Output of a DFT surrogate for real and hypothetical materials:

1. rhombohedral V8Ru [R-3], (11-20) surface plane: ML-r2SCAN meta-GGA surface energy 2.9 J/m²
2. cubic Mg3Zn2Ni5As5 [F-43m], (100) surface plane: ML-GGA-PBEsol surface energy 1.2 J/m²
3. hexagonal AuFeZn4 [P6/mmm], (10-10) surface plane: ML-r2SCAN meta-GGA surface energy 1.1 J/m²
4. orthorhombic Mg2AlO4 [Imma], (001) surface plane: ML-r2SCAN meta-GGA surface energy 1.1 J/m²